# Estimates from a network trained on simulations for materials that may not exist (not first-principles results)

S2W (R3m, no. 160), S_{i} migration, path: the easiest by ML-r2SCAN+rVV10 on a learned potential's paths => activation energy for migration 0.08 eV
SY (P63/mmc, no. 194), Y_{i} migration, path: the easiest by ML-r2SCAN on a learned potential's paths => activation energy for migration 1.24 eV
CuScSeSrTe2 (Cmcm, no. 63), Cu_{i} migration, ion charge: 1, path: the easiest by ML-HSE06 on a learned potential's paths => activation energy for migration 0.40 eV
La3Y5TeO15 (P-31m), O migration by the vacancy mechanism, charge: -2, path: the easiest by ML-r2SCAN on a learned potential's paths => activation energy for migration 0.92 eV
Ag2MgS4Si (I-42m, no. 121), V_{Ag} migration, ion charge: 1, path: the easiest by ML-HSE06 on a learned potential's paths => activation energy for migration 0.50 eV
Li4O12PaTa3 (R3, no. 146), Li_{i} migration, ion charge: 1, path: the easiest by ML-HSE06 on a learned potential's paths => activation energy for migration 0.66 eV
CuFeO3Sr (Cmce, no. 64), Fe_{i} migration, ion charge: 3, path: the easiest by ML-HSE06 on a learned potential's paths => activation energy for migration 0.97 eV
Ge3Sr5 (P63/mcm, no. 193), V_{Sr} migration, path: the easiest by ML-r2SCAN on a learned potential's paths => activation energy for migration 0.52 eV
YRh4B4 (P42/nmc), B migration by the vacancy mechanism, path: the easiest by ML-r2SCAN on a learned potential's paths => activation energy for migration 1.69 eV
O3PbTi (Amm2, no. 38), V_{O} migration, ion charge: -2, path: the easiest by ML-r2SCAN on a learned potential's paths => activation energy for migration 0.55 eV
Au12BaLa3Si4 (P4/nmm, no. 129), Au_{i} migration, path: the easiest by ML-r2SCAN on a learned potential's paths => activation energy for migration 0.25 eV
Cr2O12Ru2WZr (Pbcn, no. 60), Zr_{i} migration, ion charge: 2, path: the easiest by ML-HSE06 on a learned potential's paths => activation energy for migration 1.83 eV
As2Sc3Te (Immm, no. 71), V_{Sc} migration, path: the easiest by ML-r2SCAN+rVV10 on a learned potential's paths => activation energy for migration 2.02 eV
CuMgMo2N3 (Pm, no. 6), V_{N} migration, path: the easiest by ML-r2SCAN on a learned potential's paths => activation energy for migration 2.06 eV
GeO2SY4 (P2/m, no. 10), V_{S} migration, path: the easiest by ML-r2SCAN on a learned potential's paths => activation energy for migration 2.69 eV
BBiO4Sr (Pnma, no. 62), V_{Sr} migration, ion charge: 2, path: the easiest by ML-r2SCAN on a learned potential's paths => activation energy for migration 2.57 eV
LaSbO4 (P2/c), La migration by the vacancy mechanism, charge: 3, path: the easiest by ML-HSE06 on a learned potential's paths => activation energy for migration 2.44 eV
C9MgSi9 (P3m1, no. 156), V_{C} migration, path: the easiest by ML-HSE06 on a learned potential's paths => activation energy for migration 3.25 eV
V5Zn (Cmmm), V migration by the vacancy mechanism, path: the easiest by ML-r2SCAN on a learned potential's paths => activation energy for migration 0.64 eV
Ca2TiO4 (P21/c), Ca migration by the vacancy mechanism, charge: 2, path: the easiest by ML-HSE06 on a learned potential's paths => activation energy for migration 1.24 eV
C17H19NO2S (Cc, no. 9), V_{H} migration, ion charge: 2, path: the easiest by ML-HSE06 on a learned potential's paths => activation energy for migration 0.70 eV
H6IrNaSr (F-43m, no. 216), H_{i} migration, path: the easiest by ML-HSE06 on a learned potential's paths => activation energy for migration 0.46 eV
wolframite-type NiO4W, V_{Ni} migration, ion charge: 2, path: the easiest by ML-HSE06 on a learned potential's paths => activation energy for migration 1.83 eV
CdP2 (P43212), Cd migration by the vacancy mechanism, charge: 2, path: the easiest by ML-r2SCAN on a learned potential's paths => activation energy for migration 0.75 eV
ordered ZrGe0.5Si0.5 (P21/m, no. 11), V_{Ge} migration, path: the easiest by ML-r2SCAN on a learned potential's paths => activation energy for migration 0.91 eV
O12RhW3Y (R-3, no. 148), V_{O} migration, ion charge: -2, path: the easiest by ML-HSE06 on a learned potential's paths => activation energy for migration 1.13 eV
Ba3O8Pd3S5Sr2 (C2/m, no. 12), V_{S} migration, ion charge: -2, path: the easiest by ML-HSE06 on a learned potential's paths => activation energy for migration 0.98 eV
EuO11Ta4 (P6322, no. 182), Eu_{i} migration, ion charge: 2, path: the easiest by ML-HSE06 on a learned potential's paths => activation energy for migration 2.33 eV
Mg2Ge (Fm-3m), Ge migration by the interstitial mechanism, path: the easiest by ML-r2SCAN on a learned potential's paths => activation energy for migration 1.33 eV
GeO3Ti (I4/mcm, no. 140), V_{O} migration, path: the easiest by ML-r2SCAN on a learned potential's paths => activation energy for migration 0.61 eV
CaGa12O19 (P63/mmc, no. 194), V_{O} migration, ion charge: -2, path: the easiest by ML-r2SCAN on a learned potential's paths => activation energy for migration 1.10 eV
O15Te3Ti2Zr (Pbca, no. 61), V_{Te} migration, ion charge: 2, path: the easiest by ML-HSE06 on a learned potential's paths => activation energy for migration 2.39 eV